Values estimated by a neural network for materials that may not exist (not calculations)

ML-r²SCAN with HSE06 band edges predicts that Li on Zn's site in ZnIn2SnP4 in I-42m (in the growth that favours it most) (remark: further charges may be stable) has a formation energy with Fermi level in mid gap of 0.44 eV.
ML-r²SCAN+rVV10 with HSE06 band edges predicts that La incorporated on the Ba sublattice (LaBa) in barium monoxide in Fm-3m, no. 225 (in the growth limit that most favours this defect) (remark: further charges may be stable) has a formation energy with Fermi level in mid gap of -1.89 eV.